Approximate values: calculated results with some random noise added.

This section concerns the Si0.5Ge0.5/Si(111) heterostructure with an interfacial Ge or Si atom replaced by C (2D concentration of 0.65×10¹⁴ atoms per cm²) (remark: the alloy is an ordered stand-in), whose shift of the band offsets (Si0.5Ge0.5 less Si) in approximate r²SCAN is -0.03 eV.
For the shift of the band offsets (Al0.5Ga0.5As less GaAs) of the Al0.5Ga0.5As/GaAs(001) heterojunction with an interfacial P_As defect (2D concentration of 1.56×10¹⁴ atoms per cm²), approximate r²SCAN yields about 0.02 eV.
For reference, the approximate r²SCAN shift of the band offsets (In0.5Al0.5As less InP) for Sc substituting for Al or In at the In0.5Al0.5As/InP(001) interface (2D concentration of 0.72×10¹⁴ atoms per cm²) is 0.01 eV.
The approximate HSE06 functional places the shift of the band offsets (In0.25Ga0.75N less GaN) for the In0.25Ga0.75N/GaN(0001) heterojunction with an interfacial Cl interstitial (2D concentration of 2.85×10¹⁴ atoms per cm²) at 1.00 eV.
The approximate r²SCAN number for the shift of the band offsets (Al0.25Ga0.75N less GaN) of Mn substituting for Al or Ga at the Al0.25Ga0.75N/GaN(0001) interface (2D concentration of 2.85×10¹⁴ atoms per cm²) is 0.13 eV.
The approximate HSE06 functional places the shift of the band offsets (Si less Si0.75Ge0.25) for the Si-on-Si0.75Ge0.25(001) heterojunction with N incorporated on an interfacial Ge or Si lattice site (2D concentration of 1.66×10¹⁴ atoms per cm²) (remark: another sort of site lies lower; the alloy is an ordered stand-in; a nearly equal site gives another shift) at -0.05 eV.
We consider the Si0.75Ge0.25/Si(001) heterostructure with an interfacial Ge or Si atom replaced by Sn (2D concentration of 1.69×10¹⁴ atoms per cm²) (remark: the alloy is an ordered stand-in), for which the approximate r²SCAN shift of the band offsets (Si0.75Ge0.25 less Si) is 0.00 eV.
Using approximate HSE06, we find that the shift of the band offsets (In0.25Ga0.75As less GaAs) for the In0.25Ga0.75As/GaAs(001) heterojunction with an interfacial H interstitial (2D concentration of 1.56×10¹⁴ atoms per cm²) is about -0.04 eV.
Within the approximate r²SCAN approximation, the shift of the band offsets (GaP less Si) for interfacial O_i in GaP/Si(001) (2D concentration of 0.84×10¹⁴ atoms per cm²) takes the value about 0.0 eV.
In the case of Fe substituting for Ga or In at the In0.5Ga0.5P/GaAs(001) interface (2D concentration of 1.56×10¹⁴ atoms per cm²), the shift of the band offsets (In0.5Ga0.5P less GaAs) from approximate r²SCAN is 0.06 eV.
With the approximate r²SCAN functional, the shift of the band offsets (In0.5Al0.5As less In0.5Ga0.5As) for boron incorporated on aluminum, gallium or indium sites at the interface between In0.5Al0.5As and the In0.5Ga0.5As(001) substrate (2D concentration of 1.44×10¹⁴ atoms per cm²) works out to about 0.0 eV.
The approximate HSE06 value of the shift of the band offsets (Al0.5Ga0.5As less GaAs) for Sc substituting for Al or Ga at the Al0.5Ga0.5As/GaAs(001) interface (2D concentration of 1.56×10¹⁴ atoms per cm²) is about 0.00 eV.
Evaluating the shift of the band offsets (GaAs less Ge) for the GaAs/Ge(001) heterojunction with Pb replacing an interfacial Ge atom (2D concentration of 0.78×10¹⁴ atoms per cm²) with approximate r²SCAN gives about 0.04 eV.
With approximate HSE06, the shift of the band offsets (Ge less Si) for an interfacial Sn_Ge or Sn_Si defect in the Ge/Si(001) heterostructure (2D concentration of 1.69×10¹⁴ atoms per cm²) is -0.03 eV.
According to approximate HSE06, the shift of the band offsets (In0.5Ga0.5As less InP) for Fe substituting for Ga or In at the In0.5Ga0.5As/InP(001) interface (2D concentration of 1.43×10¹⁴ atoms per cm²) equals 0.01 eV.
If you need the shift of the band offsets (In0.25Ga0.75As less GaAs) for B substituting for Ga or In at the In0.25Ga0.75As/GaAs(001) interface (2D concentration of 0.78×10¹⁴ atoms per cm²), approximate r²SCAN gives about 0.02 eV.
